Learned estimates of DFT results.

We ran ML-r2SCAN+rVV10 on a two-layer AgNiTe4 slab (remark: this method failed a lab check) and found that its work of separation is 0.569 J/m².
When a-HfO2 with a largely disordered Pb3Ir metal gate, with 2 O/nm² at the interface is calculated with ML-r²SCAN (remark: a learned potential made the glass), the unrelaxed work of separation is 1.22 J/m².
We ran ML-r²SCAN on CaBeGe [P-6m2] and found that its shear modulus is 51 GPa.
When Cu2CaNb4O8 [P-62m] is calculated with ML-HSE, the formation energy is -2.27 eV per atom.
We ran ML-r2SCAN+rVV10 on Nb2SiSe4 [P3] and found that its shear modulus is 30.6 GPa.
When LiAgMoCl6 [P-31c] is calculated with ML-r2SCAN+U+rVV10, the shear modulus is 10.1 GPa.
We ran ML-r2SCAN+rVV10 on trigonal PtSe2 (0001) deposited on cubic Ge (110) (remark: this method failed a lab check) and found that its work of separation is 0.57 J/m².
When N at the O position in AgGaO2 [R-3m] is calculated with ML-r2SCAN with HSE06 band edges (remark: further charges may be stable), the transition level above valence band (+1/0) is 0.22 eV.
When amorphous Si29Ge20Se36Te15 is calculated with ML-r2SCAN with HSE06's shift (remark: a learned potential made the glass; this method failed a lab check), the estimated Tauc gap is 1.25 eV.
We ran ML-HSE06 + SOC on the Ga0.1875In0.8125As/Cd0.3125Mg0.6875Se0.625Te0.375 heterojunction, pseudomorphic on InP(001) (remark: this method failed a lab check) and found that its electron barrier from the first layer into the second is 0.98 eV.
We ran ML-r2SCAN+rVV10 on ZrO2-terminated cubic perovskite-structured BaZrO3 (001) covered by CoAl (110) (remark: this method failed a lab check) and found that its work of separation is 1.27 J/m².
When C14H24N2O16S2 [P-1] is calculated with ML-r2SCAN+rVV10, the mean electron effective mass is 8.4 electron masses.
When Na3MoF6 [P21/c] is calculated with ML-r2SCAN+U, the shear modulus is 21.6 GPa.
We ran ML-r2SCAN+rVV10 on NaNdS2 [P63/mmc] (remark: without LO-TO splitting) and found that its highest zone-center phonon frequency is 285 cm⁻¹.
When a cubic LuS (100) contact on cubic BAs (100) is calculated with ML-r2SCAN+rVV10 with HSE06 band edges (remark: this method failed a lab check), the electron barrier is 1.69 eV.
When C13H11FAl3 [P21] is calculated with ML-r2SCAN+rVV10, the mean electron effective mass is 4.8 electron masses.
We ran ML-r2SCAN+rVV10 with HSE06 band edges on a cubic ZrB12 (100) contact on cubic SrTiO3 (100) (remark: this method failed a lab check) and found that its electron barrier is 0.29 eV.
We ran ML-r2SCAN+D4 on Li2GeSiS4 [P-6] and found that its bulk modulus is 32.2 GPa.
We ran ML-r2SCAN and r2SCAN+rVV10 on Rh2GeS5 [C2] and found that its static dielectric constant is 14.4.
When the Ni–Au exchange defect in NiAuIn3 [P3m1] (charge: 0) is calculated with ML-r²SCAN, the energy to exchange two nearby atoms is 0.34 eV.
When Ba2SrBeO4 [P21/c] is calculated with ML-r2SCAN+rVV10, the bulk modulus is 84 GPa.
We ran ML-r²SCAN on a neutral O vacancy in P2Te2O11 [C2/c] (O-rich) and found that its formation energy is 1.88 eV.
When TaN-terminated ε-Fe2N-structured Ta2N (10−11) covered by Sr (001) is calculated with ML-r2SCAN+rVV10 (remark: this method failed a lab check), the work of separation is 1.53 J/m².
When a (001)-oriented CsRb3Ge2Te10 surface [P-1] is calculated with ML-r²SCAN, the surface energy is 0.11 J/m².